Estimates from a network trained on simulations for possibly hypothetical materials (not calculations)

At the ML-r2SCAN+U level, Be4V2Fe5TeO16 (#64) shows an incompressibility of 162 GPa.

According to ML-HSE06, MnZr3N2 (P63/mmc) has a predicted bandgap of 0.00 eV.